Provenance: each value below was estimated by a machine-learned model emulating the named method, and none was calculated or measured. Some random noise has been added.

The defect-pair binding energy (all species neutral, positive for attraction) that surrogate HSE06 assigns to the nearest-neighbour configuration of the Cr-on-Si substitution and the Cr_Si substitutional defect in SiGe, ordered as zinc blende (the real alloy is random) is about 0.6 eV.
For the total association energy (energy released when the vacancy and all dopants come together, all species neutral) for a vacant site bordered by two Al and one Te in substitutional positions in silicon, the surrogate HSE06 value is about 5.1 eV.
Question: For the nearest-neighbour configuration of Hf substituting for Si and the Nb_i defect in SiGe (F-43m), what is the neutral binding energy (referenced to the two isolated neutral defects, positive if pairing is favoured) in surrogate HSE06? Answer: 1.3 eV.
The predicted defect-defect binding energy for a single Co interstitial next to Ru substituting for Ge in SiGe (remark: all defects neutral), using surrogate HSE06, is 1.8 eV.
Next is a vacancy with four Be on neighbouring lattice sites in germanium after capturing O at an interstitial site (remark: all defects neutral), where surrogate HSE06 puts the interstitial trapping energy at 3.86 eV.
Checked the surrogate HSE06 pair binding strength (energy by which the neutral pair lies below its separate neutral constituents) for the nearest-neighbour configuration of a substitutional Mn atom and the Zr interstitial in Si (Fd-3m) and got 2.2 eV.
The surrogate HSE06 number for the pairwise binding energy of the 1NN complex of Fe at a site normally held by Ge with interstitial Zr in Ge (Fd-3m) (remark: all defects neutral) is 2.73 eV.
The surrogate HSE06 data give the defect-defect binding energy for an interstitial Sc atom as a nearest neighbour of Ru substituting for Ge in SiGe, ordered as zinc blende (the real alloy is random) (remark: all defects neutral) as 2.1 eV.
This section concerns silicon with the Se_Si substitutional defect sitting right next to the H_Si substitutional defect (remark: all defects neutral), whose pair binding energy in surrogate HSE06 is 3.0 eV.
Checked the surrogate HSE06 pair stabilization energy (energy saved by combining two neutral defects into a neutral complex) for the W interstitial with the Pd-on-Ge substitution as its nearest neighbour in SiGe and got 1.9 eV.
In the case of the Sc-on-Si substitution and an interstitial Ru atom side by side in Si, the pair stabilization energy (energy saved by combining two neutral defects into a neutral complex) from surrogate HSE06 is 2.1 eV.
Checked the surrogate HSE06 association energy (energy released on pairing, with all species neutral) for the 1NN complex of the Co-on-Ge substitution with N occupying one Si site in SiGe, ordered as zinc blende (the real alloy is random) and got 1.90 eV.
The neutral complex binding energy obtained with surrogate HSE06 for the nearest-neighbour configuration of P at a site normally held by Si and one Cu atom in place of a host Si atom in SiGe, ordered as zinc blende (the real alloy is random) is 1.5 eV.
Note on germanium with Nb at a site normally held by Ge sitting right next to interstitial Li: pair binding energy (neutral charge states, negative if unbound) with surrogate HSE06 is 0.72 eV.
Density functional theory with surrogate HSE06 puts the pairwise binding energy for the Ba_Ge substitutional defect paired with substitutional Cd on the Si site at nearest-neighbour distance in SiGe, ordered as zinc blende (the real alloy is random) (remark: all defects neutral) at 1.4 eV.
